Estimates, from a fitted model

The room-temperature ML-estimated bandgap of Al$_4$PtS$_7$ is 2.47 eV.
In what follows, the ML-estimated band gap of EuMn$_2$Sb$_{1.6}$P$_{0.4}$ is taken as 0.35 eV.
MoSnO$_3$ displays an ML-estimated band gap of 0.61 electronvolts.
props['MnSb$_6$S$_8$I$_4$']['ML-estimated band gap energy'] = '1.49 electron volts'